All values below are estimates from a machine-learned model of what the named method would give, not calculations or measurements. Some random noise has been added.

Our estimated r2SCAN estimate of the impurity-modified work of separation for Rh(111) on MoN(10-11) (δ-MoN structure) with S impurities at 1.1e15 cm⁻² where the two meet (remark: not checked against measurements) is 1.2 J/m².
Evaluating the work of separation after relaxation for TiAl(101) in contact with IrO2(100) (rutile structure) across an interface containing 7.1 atoms/nm² of Cl (remark: this method has passed no lab check, and failed one on pairs that react) with estimated r2SCAN+rVV10 gives 2.6 J/m².
The estimated r2SCAN prediction for the interfacial work of separation (both surfaces relaxed, impurity retained by the one that binds it more strongly) of TiAl(101) on TaN-ended Ta2N(11-21) (ε-Fe2N structure) with 1.1e15 H atoms per square centimetre trapped beneath the film (remark: not checked against measurements) is about 2.3 J/m2.
System: the In(101)/rock salt-type LiF(001) boundary decorated with 1.17 ML of H (remark: not checked against measurements); functional: estimated r2SCAN; interfacial work of separation (both surfaces relaxed, impurity retained by the one that binds it more strongly): 0.09 J/m².
Density functional theory with estimated r2SCAN+rVV10 puts the relaxed work of separation for an interface holding 2.5 H atoms per square nanometre between Na(110) and TaB(111) (CrB structure) (remark: this method has passed no lab check, and failed one on pairs that react) at about 1.4 J/m2.
Here the work of adhesion (energy per area to part the interface into relaxed surfaces, leaving the impurity where the energy is lower) for Co(0001) bonded to Ti-ended tetragonal perovskite-type PbTiO3(100) with Mn impurities at 1.1e15 cm⁻² in between (remark: not checked against measurements) is given by estimated r2SCAN as 2.3 J/m2.
Note on Mo(110)/B-ended TiB2(0001) (aluminium diboride structure) with 1.1e15 Al atoms per square centimetre between film and substrate (remark: this method has passed no lab check, and failed one on pairs that react): work of separation (relaxed, with the impurity staying on whichever surface gives the lower energy) with estimated r2SCAN+rVV10 is 4.1 J/m².
We consider an overlayer of Al3Sc(111) on Al-ended Ta2AlC(0001) (211 MAX structure) with 3.8e14 F atoms per square centimetre at the buried interface (remark: not checked against measurements), for which the estimated r2SCAN relaxed adhesion energy (work per area to split the interface, minimized over which surface keeps the impurity) is 1.1 J/m2.
